Lu2CuGe4O12 (P-1) by ML-DFT-r2SCAN => Debye temperature 388 K
BaMg2In2 (I4/mmm) by ML-DFT-r2SCAN => Debye temperature 235 K
tetragonal C4 W1 Y3 (P42/m, no. 84) by ML-DFT-r2SCAN => Debye temperature 486 K
tetragonal Ge4 In3 Ir1 La2 (P-4m2, no. 115) by ML-DFT-r2SCAN => Debye temperature 176 K